Machine-learning estimates (not calculations)

Formula & Space group & Functional & C33 [GPa] \\
\hline
Hf4AsSe5 & C2/m & ML-DFT (r2SCAN) & 122 \\
BaTe2Si2 & I4/mmm & ML-DFT (r2SCAN) & 70 \\
ScPtAs & Pnma & ML-DFT (r2SCAN) & 242 \\
Al21In3Cu7Pd & R-3m & ML-DFT (r2SCAN) & 159 \\
C4H4CoN2O6Mg2 & C2/c & ML-r²SCAN+rVV10 & 92 \\
LaScSb2P2O11 & P-1 & ML-r²SCAN+rVV10 and r²SCAN & 105 \\
NiIr2 & Cmmm & ML-DFT (r2SCAN) & 534 \\
Sc4Ca3Pt2 & C2/m & ML-DFT (r2SCAN) & 71 \\
LaNiAgAl5 & Imm2 & ML-DFT (r2SCAN) & 173 \\
CaLa2Cr2O7 & I4/mmm & ML-r²SCAN+U & 304 \\
Pd2CoGa & I4/mmm & ML-DFT (r2SCAN) & 230 \\
NiCaGeO4 & P21/m & ML-DFT (r2SCAN) & 210 \\
Sr2Sc4Ge9Te3Pd12 & Amm2 & ML-DFT (r2SCAN) & 122 \\
NaK2InF8 & P2/m & ML-DFT (r2SCAN) & 49 \\
Mg11Ga3Ag12B6Rh & C2/m & ML-DFT (r2SCAN) & 143 \\
Sr6RhAu & P31m & ML-r²SCAN+rVV10 & 28 \\
Sr2AgPtSb2 & P3m1 & ML-r²SCAN+rVV10 & 65 \\
O4Rh2In5 & P2/m & ML-DFT (r2SCAN) & 160 \\
ZnNb6Mn2 & C2/m & ML-DFT (r2SCAN) & 204 \\
Ti2NbAlB8 & P6/mmm & ML-DFT (r2SCAN) & 409 \\
LaNiCuSi2 & I-4m2 & ML-DFT (r2SCAN) & 191 \\
Sc2Te2Pd5Ru5 & P2/m & ML-DFT (r2SCAN) & 203 \\
MnCo4 & I4/m & ML-DFT (r2SCAN) & 245 \\
Ba3Ag3Al8 & Immm & ML-DFT (r2SCAN) & 88 \\
Ga9Sn2Bi2Te11 & R3m & ML-r²SCAN+rVV10 & 47 \\
CuZn2NiS4 & I-42m & ML-DFT (r2SCAN) & 102 \\
MgCu3Zn2 & P-3m1 & ML-DFT (r2SCAN) & 224 \\
TaNi3 & P3m1 & ML-DFT (r2SCAN) & 400 \\
Sr3Fe8Ti3O20 & P-3 & ML-r²SCAN+U & 246 \\
Y2Ag2TeS3 & Cm & ML-r²SCAN+rVV10 & 93 \\
Nb8PdGa2 & C2/m & ML-DFT (r2SCAN) & 256 \\
Co5Rh6Si & Pnma & ML-DFT (r2SCAN) & 323 \\